Output of a DFT surrogate for materials that may not exist

Ti2Si2HgO [R3m] / ML-r2SCAN+rVV10 and r2SCAN / max. coupling kt² 1.88 %
SnAg2B2S6 [Cc] / ML-r²SCAN / max. coupling kt² 1.67 %
Y4Na5Si4O16F [I-4] / ML-r²SCAN / max. coupling kt² 0.17 %
InMg2AgS4 [Cm] / ML-r2SCAN+rVV10 and r2SCAN / max. coupling kt² 4.83 %
Sr3Ho4O9 [R32] / ML-r²SCAN / max. coupling kt² 0.06 %
Ga2SiS [I-42d] / ML-r2SCAN+rVV10 and r2SCAN / max. coupling kt² 1.03 %
Zn3Al2S6 [R3] / ML-r2SCAN+rVV10 and r2SCAN / max. coupling kt² 0.49 %
ordered In0.2Al0.8Sb [Cm] / ML-r2SCAN+rVV10 and r2SCAN / max. coupling kt² 0.10 %
BaCu2ZrO4 [P1] / ML-r²SCAN / max. coupling kt² 4.57 %
PdYSb [F-43m] / ML-r²SCAN / max. coupling kt² 0.48 %
CsCO2 [Cm] / ML-r²SCAN / max. coupling kt² 1.21 %
Dy2Be2GeO7 [P4bm] / ML-r²SCAN / max. coupling kt² 1.23 %
CuAuZr2Te4 [I-4] / ML-r2SCAN+rVV10 and r2SCAN / max. coupling kt² 0.11 %
BaCaZnP2 [Cmc21] / ML-r2SCAN+rVV10 and r2SCAN / max. coupling kt² 9.14 %
AgMg2TlSe4 [I-42m] / ML-r2SCAN+rVV10 and r2SCAN / max. coupling kt² 1.15 %
TlY3O6 [Cmc21] / ML-r2SCAN and HSE06 / max. coupling kt² 2.26 %
Ga2S3 [Cmc21] / ML-r2SCAN+rVV10 and r2SCAN / max. coupling kt² 0.53 %
Ba3Ca3TeO14P2 [P321] / ML-r²SCAN / max. coupling kt² 1.80 %
MnNa6Se4 [P63mc] / ML-r2SCAN+rVV10 and HSE06 / max. coupling kt² 4.10 %
BaGa2O4 [R3m] / ML-r²SCAN / max. coupling kt² 2.52 %
Ti2Ra3O7 [Fmm2] / ML-r²SCAN / max. coupling kt² 35.10 %
AgScSeS [R3m] / ML-r²SCAN / max. coupling kt² 1.29 %
CoGeF4 [P-42m] / ML-r2SCAN+rVV10 and r2SCAN / max. coupling kt² 2.47 %
AlCuTeS [Cc] / ML-r²SCAN / max. coupling kt² 0.19 %
AgGaP2S6 [C2] / ML-r2SCAN+rVV10 and r2SCAN / max. coupling kt² 0.09 %
InBe2AgO4 [I-42m] / ML-r2SCAN+rVV10 and r2SCAN / max. coupling kt² 0.89 %
ZrBi2CaO6 [R3] / ML-r²SCAN / max. coupling kt² 42.23 %
SnNdKS4 [P21] / ML-r2SCAN+rVV10 and r2SCAN / max. coupling kt² 3.00 %
MgBa3Te4 [P-43m] / ML-r2SCAN+rVV10 and r2SCAN / max. coupling kt² 3.09 %
catamarcaite Cu6GeWS8 / ML-r²SCAN / max. coupling kt² 0.03 %
Ba3Ni3TeO14P2 [P321] / ML-r²SCAN / max. coupling kt² 1.99 %
Y11Gd5O24 [P1] / ML-r2SCAN and HSE06 / max. coupling kt² 0.02 %